Sr4TeS3 (Cmmm) by ML-r2SCAN+rVV10 shifted to the HSE06 gap -> long-wavelength refractive index 2.17
C₁₁H₁₂N₂O₃S (P-1) by ML-r2SCAN+rVV10 shifted to the HSE06 gap -> long-wavelength refractive index 1.79
Mg2SeCl2 (R-3m) by ML-r2SCAN+rVV10 shifted to the HSE06 gap -> long-wavelength refractive index 1.96
Cs3Tl(SeO4)2 (Cm) by ML-r2SCAN shifted to the HSE06 gap -> long-wavelength refractive index 1.71
CsK₂HBr₄F₂ (C2/m) by ML-r2SCAN+rVV10 shifted to the HSE06 gap -> long-wavelength refractive index 1.69
GaFe₂VO₆ (R3) by ML-r2SCAN+U shifted to the HSE06 gap -> long-wavelength refractive index 2.30
Sr2Ca4La3Ta3O18 (P61) by ML-r2SCAN shifted to the HSE06 gap -> long-wavelength refractive index 1.97
La4MgTe7 (Cm) by ML-r2SCAN+rVV10 shifted to the HSE06 gap -> long-wavelength refractive index 3.01
K₂BiGaSe₄ (I-4m2) by ML-r2SCAN+rVV10 shifted to the HSE06 gap -> long-wavelength refractive index 2.76
SiSn3Ge8Te24 (P-6) by ML-r2SCAN+rVV10 shifted to the HSE06 gap -> long-wavelength refractive index 3.51
CsPbSF₇ (P1) by ML-r2SCAN+rVV10 shifted to the HSE06 gap -> long-wavelength refractive index 1.63
MgLaAuTe₃ (Cmcm) by ML-r2SCAN+rVV10 shifted to the HSE06 gap -> long-wavelength refractive index 3.17
Mg₂InGa₃O₈ (R-3m) by ML-r2SCAN shifted to the HSE06 gap -> long-wavelength refractive index 1.83
C15H18Cl2O (C2) by ML-r2SCAN+rVV10 shifted to the HSE06 gap -> long-wavelength refractive index 1.70
lithium metaniobate (R-3) by ML-r2SCAN shifted to the HSE06 gap -> long-wavelength refractive index 2.06
BaCa₂Sb₂ (Pban) by ML-r2SCAN+rVV10 shifted to the HSE06 gap -> long-wavelength refractive index 2.77
CsBeCrS3 (Cmcm) by ML-r2SCAN+rVV10 shifted to the HSE06 gap -> long-wavelength refractive index 2.36
Rb₂BrClF₈ (Immm) by ML-r2SCAN shifted to the HSE06 gap -> long-wavelength refractive index 1.62
Zn2ScNbO6 (Fm-3m) by ML-r2SCAN shifted to the HSE06 gap -> long-wavelength refractive index 2.15
FrBF₄ (Pmn2₁) by ML-r2SCAN+rVV10 shifted to the HSE06 gap -> long-wavelength refractive index 1.409
Cs₆CaS₄ (P6₃mc) by ML-r2SCAN+rVV10 shifted to the HSE06 gap -> long-wavelength refractive index 1.90
C10H4Fe2O7Os (P-1) by ML-r2SCAN+rVV10 shifted to the HSE06 gap -> long-wavelength refractive index 1.98
C₇H₁₂O₂ (P2₁) by ML-r2SCAN+rVV10 shifted to the HSE06 gap -> long-wavelength refractive index 1.577
K5CuO2S (P4/mmm) by ML-r2SCAN+rVV10 shifted to the HSE06 gap -> long-wavelength refractive index 1.71